Estimates for ideal, clean interfaces

Task: estimate the estimated r²SCAN+rVV10 result for cubic LaPd3 (111) with a cubic TiC (100) overlayer.
Answer: work of separation 1.89 J/m²

Q: What does estimated r²SCAN+rVV10 give for cubic La (100) with an orthorhombic CoGe2 (111) overlayer?
A: The work of separation is 2.94 J/m².